Surrogate-model predictions

Compound	Space group	System	Functional	Migration barrier [eV]
α-quartz O2Si	P3221, no. 154	Fe_i migration, neutral	ML-DFT (r2SCAN)	0.25
ZnS	F-43m	Sn migration by the vacancy mechanism, zinc-blende, on Zn's site, paired with a vacancy of Zn, charge 0	surrogate hybrid DFT (HSE06)	1.66